Approximate values: calculated results with some random noise added.

The (-/2-) CTL above the VBM obtained with approximate HSE06 for Mg on Si's site next to Si on C's site in 4H-SiC (P63mc) is 2.41 eV.
Approximate r²SCAN with HSE06 band edges p-type SBH for the Pd<sub>2</sub>Ge/ZnO(000-1) interface (remark: this method failed its lab check): about 2.0 eV.
With approximate r²SCAN, the E<sub>m</sub> (3D, upper bound) for Ge migration by the interstitial mechanism in InGaAs2 (P-4m2, ordered zinc-blende, charge +2) is about 1.3 eV.
With exchange and correlation described by approximate HSE06, the segregation energy E<sub>seg</sub> from the GaAs interior for Cd_Ga or Cd_In at the In<sub>0.5</sub>Ga<sub>0.5</sub>P/GaAs(001) interface (1.56×10¹⁴/cm²) is about -0.18 eV.
According to approximate r²SCAN+rVV10 with HSE06 band edges, the valence band offset of Li<sub>2</sub>Se with respect to YOF for Fm-3m Li<sub>2</sub>Se(111) grown on R-3m YOF(0001) equals 3.09 eV.
[approximate PBE0] The (+/0) CTL above the VBM for the Cu–Si complex (Cu<sub>i</sub>–Si<sub>Hf</sub>) in monoclinic HfO<sub>2</sub> is 4.05 eV.
Using approximate r²SCAN+rVV10 with HSE06 band edges, we find that the conduction band offset of SrV<sub>2</sub>O<sub>6</sub> with respect to GaGeTe for Pnma SrV2O6(001) on R-3m GaGeTe(0001) is about -0.2 eV.
Within approximate r²SCAN, the ΔE relative to the closest pair (lowest found, q = +2, d = 3.73 Å) for Sn on Hf's site next to a vacancy of O in monoclinic HfO2 (P21/c) comes to about 0.34 eV.
The approximate HSE06 result for the complex binding energy (neutral defects, positive = bound) of the F–Li complex (F<sub>i</sub>–Li<sub>Zn</sub>) in ZnGaInO<sub>4</sub> (No. 10, ordered alloy phase) (remark: Li_Zn–F_i(0) can rearrange into a lower defect; Li_Zn–F_i can rearrange into a lower defect; F_i can rearrange into a lower defect) is about 0.60 eV.
For vacancy-mediated N diffusion on the O sublattice in tetragonal SnO (1+ charge state), we find the approximate r²SCAN migration energy for two-dimensional diffusion in the (0 0 1) plane to be 1.41 eV.
The approximate HSE06 data give the complex binding energy (neutral defects, positive = bound) for the Sc–C complex (Sc<sub>Hf</sub>–C<sub>O</sub>) in ZrHfO<sub>4</sub> (No. 7, ordered alloy phase) as 2.79 eV.
Next is the In-doped a-Ti<sub>0.50</sub>Si<sub>0.50</sub>/Si contact (sample 10, dopant on Si site 1 in plane 5, with 4 Si neighbors), where approximate HSE06 with spin–orbit coupling puts the electron Schottky barrier shift Δφ<sub>Bn</sub> at 1.12 eV.
